{"compound": "Hf4SnIr3 intermetallic", "space_group": "I4/mmm, tetragonal", "method": "ML-r2SCAN", "elastic constant (C11) [GPa]": 250}
{"compound": "CrAu2Cu", "space_group": "P4/mmm", "method": "ML-r2SCAN", "elastic constant (C11) [GPa]": 180}
{"compound": "Sr3La6Ni14Ge6Pd7", "space_group": "P4/nmm, tetragonal", "method": "ML-r2SCAN", "elastic constant (C11) [GPa]": 151}
{"compound": "FrCsH8N2F4", "space_group": "Pnma, orthorhombic", "method": "ML-r2SCAN", "elastic constant (C11) [GPa]": 29}
{"compound": "magnesium gallium sulfide", "space_group": "I-4, tetragonal", "method": "ML-r2SCAN", "elastic constant (C11) [GPa]": 63}
{"compound": "Ni2CS4", "space_group": "Fd-3m, cubic", "method": "ML-r2SCAN", "elastic constant (C11) [GPa]": 144}
{"compound": "manganese nickel platinum bromide (Mn2Ni4Pt3Br24)", "space_group": "R3, rhombohedral", "method": "ML-r²SCAN+U", "elastic constant (C11) [GPa]": 40}
{"compound": "Ti5W2Ir intermetallic", "space_group": "I4/mmm, tetragonal", "method": "ML-r2SCAN", "elastic constant (C11) [GPa]": 269}
{"compound": "Sc2NiCu3 intermetallic", "space_group": "R-3m, rhombohedral", "method": "ML-r2SCAN", "elastic constant (C11) [GPa]": 202}
{"compound": "W4Zn3 intermetallic", "space_group": "Fmmm, orthorhombic", "method": "ML-r2SCAN", "elastic constant (C11) [GPa]": 379}
{"compound": "Ba3Sr18Te9AsN7", "space_group": "C2/m, monoclinic", "method": "ML-r²SCAN+rVV10", "elastic constant (C11) [GPa]": 83}
{"compound": "sodium thallium chloride (NaTlCl4)", "space_group": "P2_12_12_1, orthorhombic", "method": "ML-r²SCAN+rVV10 and r²SCAN", "elastic constant (C11) [GPa]": 26}